Machine-learning estimates, not calculations

crystal & theory & remark & result \\
\hline
P42/mnm MoO2(100) on Pnma SrCaSn(100) & ML-predicted r2SCAN+rVV10 & this method failed a lab check: work of separation & separation work 1.73 J m-2 \\
orthorhombic PtSi (100)/stannite Cu$_{2}$CdSnTe$_{4}$ (101) & ML-predicted r2SCAN+rVV10 & this method failed a lab check: work of separation & separation work 1.42 J m-2 \\
tetragonal Zr$_{5}$Te$_{4}$ (100)/cubic Nb$_{3}$Sn (100) & ML-predicted r2SCAN+rVV10 & - & separation work 1.48 J m-2 \\
Fd-3m ZrMo2(100) on Fm-3m KF(100) & ML-predicted r2SCAN+rVV10 & this method failed a lab check: work of separation & separation work 0.91 J m-2 \\
hexagonal V$_{2}$AlC (0001)/cubic Ti$_{2}$C (111) & ML-predicted r2SCAN+rVV10 & - & separation work 5.31 J m-2 \\
tetragonal Hf$_{3}$Si$_{2}$ (110)/orthorhombic LaFeO$_{3}$ (110) & ML-predicted r2SCAN+rVV10 & this method failed a lab check: work of separation & separation work 2.98 J m-2 \\
tetragonal TiAl (110)/orthorhombic BaCl$_{2}$ (001) & ML-predicted r2SCAN+rVV10 & this method failed a lab check: work of separation & separation work 0.57 J m-2 \\
Pm-3m VRh3(110) on F-43m SiC(110) & ML-predicted r2SCAN+rVV10 & this method failed a lab check: work of separation & separation work 3.81 J m-2 \\
trigonal Ta$_{2}$C (0001)/orthorhombic Sr$_{2}$PdO$_{3}$ (001) & ML-predicted r2SCAN+rVV10 & this method failed a lab check: work of separation & separation work 1.9 J m-2 \\
orthorhombic perovskite NaMgF$_{3}$ (010)/rhombohedral Al$_{6}$Ge$_{5}$ (10-11) & ML-predicted r2SCAN+rVV10 & - & separation work 0.61 J m-2 \\
Zn (0001)/HfSiO$_{4}$ (101) (zircon type) stack & ML-predicted r2SCAN+rVV10 & this method failed a lab check: a work of adhesion's change between two substrates & ideal work of separation (W$_{sep}$) 0.88 J m-2 \\
rhombohedral PdCoO$_{2}$ (0001)/rhombohedral BiAlO$_{3}$ (11-20) & ML-predicted r2SCAN+rVV10 & this method failed a lab check: work of separation & separation work 2.59 J m-2 \\